Estimated by a model fitted to DFT

ML-HSE06 hybrid DFT run on 2H-MoS2 (space group P63/mmc), Ni on Mo's site next to P on S's site finished: E_b ((Ni_{Mo}–P_{S})[-] formed from Ni_{Mo}[0] + P_{S}[-], positive if bound) = 0.57 eV
surrogate HSE06 hybrid DFT run on C (space group Fd-3m), Ti on C's site next to interstitial H finished: E_b (neutral pair from neutral constituents, positive if bound) = 0.44 eV
estimated HSE06 hybrid DFT run on wurtzite GaN, complex formed by a manganese interstitial and silicon on the nitrogen site (remark: shallow levels aren't counted) finished: double donor level (2+/+) above E_v = 1.38 eV
surrogate HSE06 hybrid DFT run on hexagonal La2O3 (space group P-3m1), vacancy of La next to interstitial Cu finished: E_b (neutral pair from neutral constituents, positive if bound) = 6.36 eV
ML-HSE06 hybrid DFT run on ordered Hf0.5Zr0.5O2 (space group Pc), complex formed by selenium on the oxygen site and indium on the zirconium site, ordered alloy (remark: shallow levels aren't counted) finished: transition level (+/-) below E_c = 3.57 eV
ML-predicted HSE06 hybrid DFT run on monoclinic HfO2 (space group P21/c), Cu on Hf's site next to Ta on Hf's site finished: E_b ((Cu_{Hf}–Ta_{Hf})[2+] formed from Cu_{Hf}[+] + Ta_{Hf}[+], positive if bound) = -0.02 eV
surrogate HSE06 hybrid DFT run on ZnTe (space group F-43m), complex formed by a manganese interstitial and phosphorus on the tellurium site finished: E_b (neutral pair from neutral constituents, positive if bound) = 2.28 eV
ML-predicted HSE06 hybrid DFT run on α-quartz SiO2, complex formed by hafnium on the silicon site and boron on the silicon site finished: E_b ((B_{Si}–Hf_{Si})[-] formed from B_{Si}[-] + Hf_{Si}[0], positive if bound) = 0.31 eV
ML-estimated HSE06 hybrid DFT run on wurtzite AlN, complex formed by a lithium interstitial and magnesium on the aluminum site (remark: shallow levels aren't counted) finished: donor level (+/0) above E_v = 0.17 eV
ML-predicted r2SCAN meta-GGA run on CaF2 (space group Fm-3m), vanadium migration by the interstitial mechanism, fluorite-type, charge 0 finished: migration barrier = 1.38 eV
surrogate r2SCAN meta-GGA run on corundum Al2O3, helium diffusing interstitially, q = +2 finished: migration barrier = 2.79 eV
ML-predicted HSE06 hybrid DFT run on 4H-SiC, complex formed by lithium on the carbon site and beryllium on the carbon site (remark: shallow levels aren't counted) finished: donor level (+/0) above E_v = 1.19 eV
ML-predicted HSE06 hybrid DFT run on c-Si, complex formed by a zinc substitutional and an aluminum substitutional (remark: shallow levels aren't counted) finished: acceptor ionization energy (0/-) = 0.28 eV
ML-estimated HSE06 hybrid DFT run on rutile SnO2 (space group P42/mnm), complex formed by scandium on the tin site and gallium on the tin site finished: E_b (p-type limit, E_F = E_v, positive if bound) = 0.53 eV
estimated HSE06 hybrid DFT run on zinc-blende ZnSe, complex formed by a nickel interstitial and germanium on the zinc site finished: E_b ((Ge_{Zn}–Ni_{i})[0] formed from Ge_{Zn}[0] + Ni_{i}[0], positive if bound) = 0.4 eV
ML-estimated HSE06 hybrid DFT run on h-BN, complex formed by molybdenum on the boron site and gallium on the boron site (remark: shallow levels aren't counted) finished: donor ionization energy (+/0) = 2.32 eV
estimated HSE06 hybrid DFT run on zinc-blende GaP, complex formed by an iron interstitial and nitrogen on the phosphorus site finished: E_b ((N_{P}–Fe_{i})[0] formed from N_{P}[0] + Fe_{i}[0], positive if bound) = 0.2 eV
ML-predicted r2SCAN meta-GGA run on TaC (space group Fm-3m), vanadium migration by the vacancy mechanism, rock-salt, on Ta's site, paired with a vacancy of Ta finished: migration barrier = 4.61 eV
ML-estimated HSE06 hybrid DFT run on MgO (space group Fm-3m), complex formed by strontium on the magnesium site and phosphorus on the oxygen site (remark: shallow levels aren't counted) finished: donor level (+/0) above E_v = 2.41 eV
ML-HSE06 hybrid DFT run on β-Ga2O3 (space group C2/m), Li on Ga's site next to interstitial O finished: E_b ((Li_{Ga}–O_{i})[2-] formed from Li_{Ga}[2-] + O_{i}[0], positive if bound) = 0.6 eV
ML-estimated HSE06 hybrid DFT run on HfSiO4 (space group I41/amd), interstitial Cu next to interstitial K (remark: shallow levels aren't counted) finished: triple donor level (3+/2+) above E_v = 1.81 eV
ML-predicted HSE06 hybrid DFT run on bixbyite Y2O3, migration of the Cl_{O}–v_{O} pair, q = +1 finished: migration barrier = 2.47 eV
ML-predicted HSE06 hybrid DFT run on wurtzite ZnO (space group P63mc), In on Zn's site next to Zn on O's site finished: E_b ((In_{Zn}–Zn_{O})[3+] formed from In_{Zn}[+] + Zn_{O}[2+], positive if bound) = -0.8 eV
ML-predicted r2SCAN meta-GGA run on zinc-blende AlAs, migration of the Zr_{Al}–v_{Al} pair, q = -2 finished: migration barrier = 1.97 eV
estimated HSE06 hybrid DFT run on zircon (ZrSiO4), complex formed by cadmium on the silicon site and barium on the zirconium site finished: E_b ((Ba_{Zr}–Cd_{Si})[-] formed from Ba_{Zr}[0] + Cd_{Si}[-], positive if bound) = 0.76 eV
ML-predicted HSE06 hybrid DFT run on ceria (CeO2), complex formed by phosphorus on the cerium site and gallium on the cerium site finished: E_b (neutral pair from neutral constituents, positive if bound) = 3.11 eV
ML-predicted HSE06 hybrid DFT run on rhombohedral LiTaO3, hafnium diffusing interstitially, q = +4 finished: migration barrier = 3.48 eV
ML-estimated HSE06 hybrid DFT run on Cu2O (space group Pn-3m), N migration by the interstitial mechanism, cuprite, charge 0 finished: migration barrier = 1.04 eV
ML-HSE06 hybrid DFT run on zinc-blende GaAs (space group F-43m), complex formed by tellurium on the arsenic site and silicon on the arsenic site finished: E_b (p-type limit, E_F = E_v, positive if bound) = 0.28 eV
ML-estimated HSE06 hybrid DFT run on wurtzite BeO (space group P63mc), complex formed by a vanadium interstitial and lithium on the beryllium site finished: E_b ((Li_{Be}–vanadium_{i})[2-] formed from Li_{Be}[-] + vanadium_{i}[-], positive if bound) = -0.14 eV
ML-predicted HSE06 hybrid DFT run on bixbyite In2O3, migration of the Li_{In}–v_{In} pair, q = -5 finished: migration barrier = 1.6 eV
surrogate HSE06 hybrid DFT run on alpha-SnO (space group P4/nmm), C on Sn's site next to N on O's site finished: E_b (E_F = E_v + E_g/2, positive if bound) = 0.96 eV